Machine-learning estimates for real and hypothetical materials (not calculations).

[ML-DFT-r2SCAN] amorphous ZrYON (24 at.% Zr, 13.5 at.% Y, 50.6 at.% O and 11.9 at.% N) (remark: a learned potential made the glass): static dielectric constant = 23.7
[ML-DFT-r2SCAN] amorphous BiON (42.2 at.% Bi, 46.8 at.% O and 11 at.% N) (remark: a learned potential made the glass): static dielectric constant = 26.2
[ML-DFT-r2SCAN] amorphous hafnium calcium oxide (Ca/(Hf+Ca) = 0.3) (remark: a learned potential made the glass): static dielectric constant = 17.0
[ML-DFT-r2SCAN] amorphous SiSrTaON (28.4 at.% Si, 11.7 at.% Sr, 1.7 at.% Ta, 29.1 at.% O and 29.1 at.% N) (remark: a learned potential made the glass): static dielectric constant = 9.8
[ML-DFT-r2SCAN] amorphous aluminum zirconium tantalum oxide (Zr/(Al+Zr+Ta) = 0.32, Ta/(Al+Zr+Ta) = 0.14) (remark: a learned potential made the glass): static dielectric constant = 14.8
[ML-DFT-r2SCAN] amorphous Ga–Sb–Te–S (46 at.% Ga, 7 at.% Sb, 35 at.% Te and 12 at.% S) (remark: a learned potential made the glass): static dielectric constant = 17.2
[ML-DFT-r2SCAN] amorphous tin magnesium oxide (Mg/(Sn+Mg) = 0.36) (remark: a learned potential made the glass): static dielectric constant = 13.5
[ML-DFT-r2SCAN] amorphous Al89N11 at 2.248 g/cm³ (remark: a learned potential made the glass): static dielectric constant = 15.3
[ML-DFT-r2SCAN] amorphous Sb33As15Se52 (remark: a learned potential made the glass): static dielectric constant = 24.1
[ML-DFT-r2SCAN] Sc36B6.9O42.9N14.3 glass (remark: a learned potential made the glass): static dielectric constant = 19.6
[ML-DFT-r2SCAN] amorphous Co45Nb41Ba8Ta6 oxide (remark: a learned potential made the glass): static dielectric constant = 17.9
[ML-DFT-r2SCAN] amorphous Nb47Al47Te6 oxide (remark: a learned potential made the glass): static dielectric constant = 14.7
[ML-DFT-r2SCAN] amorphous HfYON (25.7 at.% Hf, 10.5 at.% Y, 57.5 at.% O and 6.4 at.% N) (remark: a learned potential made the glass): static dielectric constant = 20.2
[ML-DFT-r2SCAN] amorphous aluminum magnesium oxide (Mg/(Al+Mg) = 0.36) (remark: a learned potential made the glass): static dielectric constant = 8.8
[ML-DFT-r2SCAN] amorphous titanium lead oxide (Pb/(Ti+Pb) = 0.48) (remark: a learned potential made the glass): static dielectric constant = 26.3
[ML-DFT-r2SCAN] amorphous Ge–Te–S (10 at.% Ge, 22 at.% Te and 68 at.% S) (remark: a learned potential made the glass): static dielectric constant = 10.0